Estimates for ideal, clean interfaces

With estimated r2SCAN+rVV10, we obtain for AgAuF4(101) (I4/mcm)/SrZnF4(101) (I41/a) a work of separation of 0.6 J/m².